ML-r²SCAN+rVV10 gives the TaN(100)/ML PdSe₂ contact a work of separation without relaxation of 3.73 J/m².